At the ML-r2SCAN+rVV10 level, Cs<sub>11</sub>Mg<sub>3</sub>Se<sub>2</sub>Br<sub>13</sub> (space group #2) shows a bulk modulus of 13.7 GPa.
According to ML-r2SCAN+U, the (11-20) face of PtGa<sub>2</sub>O<sub>4</sub> (space group #148) has an ionization energy of 5.91 eV.
According to ML-r2SCAN+rVV10, the (0001) face of LiTaSe<sub>3</sub> (space group #194) has a surface energy of 0.19 J/m².
According to ML-r2SCAN, Sc<sub>3</sub>Pt<sub>4</sub>In<sub>4</sub> (space group #71) has an estimated band gap of 0.00 eV.
According to ML-r2SCAN, La15Al4Ir2 (space group C2/m) has a phonon-limited resistivity at 300 K of 288 μΩ cm.
According to ML-r2SCAN+rVV10, SiTl<sub>2</sub>S<sub>3</sub> (space group #11) has an estimated band gap of 2.04 eV.
At the ML-r2SCAN level, GaP(100) covered by V<sub>3</sub>Ir shows an interface energy of 0.96 J/m².
According to ML-HSE06 with spin–orbit coupling, the InGaN (37.5% In)/InAlSb (25% In) heterojunction on GaN(0001) (remark: this method failed a lab check) has a hole barrier from the first layer into the second of -1.25 eV.
According to ML-r2SCAN+rVV10, Rh(110) on top of NbB<sub>2</sub>(10-11) (remark: this method failed a lab check) has a work of separation of 4.39 J/m².
According to ML-r2SCAN, Y<sub>3</sub>AlN (space group #65) has a shear modulus of 64 GPa.
According to ML-r2SCAN, the (31-1) face of MgAg<sub>2</sub>Au<sub>8</sub> (space group #12) has an adsorption energy of O by r2SCAN of 1.32 eV.
According to ML-r2SCAN, Na4RuGe (space group P4/nmm) has a plasma frequency of 3.68 eV.